- CsAgAlF₆ (Pnma), temperature: 300: ML-r²SCAN κL (avg., isotopically pure, 300 K, r2SCAN-BTE) 1.04 W m-1 K-1
- BaSrSn (F-43m), temperature: 300: ML-r²SCAN κL (avg., isotopically pure, 300 K, r2SCAN-BTE) 2.43 W m-1 K-1
- InMnF₄ (P2₁/c), at 300 K: ML-r²SCAN+U isotope-pure lattice thermal conductivity (LTC) 1.27 W m-1 K-1
- ReAl₂Si (P4₂/mnm), at 300 K: ML-r²SCAN isotope-pure lattice thermal conductivity (LTC) 10.7 W m-1 K-1
- Cd3Zn2Se4S (Imm2), temperature: 300: ML-r²SCAN+rVV10 κL (avg., isotopically pure, 300 K, r2SCAN-BTE) 5.3 W m-1 K-1
- LiScSe₂ (P3m1): ML-r²SCAN κL (avg., isotopically pure, 300 K, r2SCAN-BTE) 8.0 W m-1 K-1
- KNa₂AsO₄ (I-42m): ML-r²SCAN κL (avg., isotopically pure, 300 K, r2SCAN-BTE) 2.32 W m-1 K-1
- Ca3AgRu3F19 (Pmm2), at 300 K: ML-r²SCAN isotope-pure lattice thermal conductivity (LTC) 0.87 W m-1 K-1
- CsKTiSeS2 (C2/m), at 300 K: ML-r²SCAN+rVV10 isotope-pure lattice thermal conductivity (LTC) 0.69 W m-1 K-1
- BaBiO₂Br (Cmcm), at 300 K: ML-r²SCAN isotope-pure lattice thermal conductivity (LTC) 3.13 W m-1 K-1
- Co₂Fe₄O₉ (P-3): ML-r²SCAN κL (avg., isotopically pure, 300 K, r2SCAN-BTE) 12.5 W m-1 K-1
- FeOBr (Pmmn), at 300 K: ML-r²SCAN+U+rVV10 isotope-pure lattice thermal conductivity (LTC) 8.1 W m-1 K-1
- Sb₂Se₂S (C2/m), at 300 K: ML-r²SCAN+rVV10 isotope-pure lattice thermal conductivity (LTC) 1.31 W m-1 K-1
- Tb₂CrSbO₇ (Imma), at 300 K: ML-r²SCAN+U isotope-pure lattice thermal conductivity (LTC) 3.6 W m-1 K-1
- Zr2TeS3 (I41/amd), at 300 K: ML-r²SCAN isotope-pure lattice thermal conductivity (LTC) 5.3 W m-1 K-1
- CaBeI4O12 (P21), at 300 K: ML-r²SCAN isotope-pure lattice thermal conductivity (LTC) 1.13 W m-1 K-1
- Zr₂Ga₆Co₃Si₃O₂₂ (R-3m), at 300 K: ML-r²SCAN+U isotope-pure lattice thermal conductivity (LTC) 6.0 W m-1 K-1
- Rb₂Np₂ZrS₆ (C2/m), at 300 K: ML-r²SCAN+rVV10 isotope-pure lattice thermal conductivity (LTC) 2.16 W m-1 K-1
- ordered Sr₀.₇₅Ca₀.₂₅Se (P4/mmm), at 300 K: ML-r²SCAN+rVV10 isotope-pure lattice thermal conductivity (LTC) 9.6 W m-1 K-1
- Hg3Te2Mo2Se2S3 (Pbcm), at 300 K: ML-r²SCAN isotope-pure lattice thermal conductivity (LTC) 1.70 W m-1 K-1
- Lu2Zr9Ti5O31 (C2/m): ML-r²SCAN κL (avg., isotopically pure, 300 K, r2SCAN-BTE) 2.76 W m-1 K-1
- ordered AlSiTe₁.₂S₁.₈ (P4₁22): ML-r²SCAN κL (avg., isotopically pure, 300 K, r2SCAN-BTE) 3.01 W m-1 K-1
- Cs2NaAlAs2P2 (Cm), at 300 K: ML-r²SCAN+rVV10 isotope-pure lattice thermal conductivity (LTC) 1.16 W m-1 K-1
- Ba2Ca2ZnBiF15 (Cmc21), temperature: 300: ML-r²SCAN κL (avg., isotopically pure, 300 K, r2SCAN-BTE) 0.86 W m-1 K-1
- Li₃Ta₃NbAg₉Se₁₆ (P1), temperature: 300: ML-r²SCAN κL (avg., isotopically pure, 300 K, r2SCAN-BTE) 0.53 W m-1 K-1
- Sc₂Zr₂O₇ (Fd-3m), at 300 K: ML-r²SCAN isotope-pure lattice thermal conductivity (LTC) 1.67 W m-1 K-1
- Ge₃PBr₃ (I4₁32), at 300 K: ML-r²SCAN+rVV10 isotope-pure lattice thermal conductivity (LTC) 1.09 W m-1 K-1
- BeCdSn₂As₄ (I-42m): ML-r²SCAN+rVV10 κL (avg., isotopically pure, 300 K, r2SCAN-BTE) 14.3 W m-1 K-1
- YAlSe₃ (P2₁/c), temperature: 300: ML-r²SCAN κL (avg., isotopically pure, 300 K, r2SCAN-BTE) 0.89 W m-1 K-1
- AcGaO3 (R-3c): ML-r²SCAN κL (avg., isotopically pure, 300 K, r2SCAN-BTE) 4.2 W m-1 K-1
- H₃₄C₂₇N₆O₆ (P-1), at 300 K: ML-r²SCAN isotope-pure lattice thermal conductivity (LTC) 1.38 W m-1 K-1
- Ga3ScO6 (I-4m2), temperature: 300: ML-r²SCAN κL (avg., isotopically pure, 300 K, r2SCAN-BTE) 10.6 W m-1 K-1